| compound | symmetry | functional | bulk modulus K [GPa] |
|---|---|---|---|
| ZnAlPS | Pca2_1, #29 | ML-DFT-r2SCAN | 81 |
| BaTiCd4Si3Te13 | P21/c | ML-r2SCAN+rVV10 | 26 |
| Y2Cd14Ga3 | R-3m, #166 | ML-DFT-r2SCAN | 63 |
| Ca4Ag2Ge | C2/m | ML-DFT-r2SCAN | 35 |
| Cd3Te2Se | P2_1, #4 | ML-DFT-r2SCAN | 44 |
| Nb8Ru | Fm-3c | ML-DFT-r2SCAN | 191 |
| Na2ThUN4 | P2/m, #10 | ML-DFT-r2SCAN | 89 |
| PbCdMo6S8 | P1, #1 | ML-DFT-r2SCAN | 74 |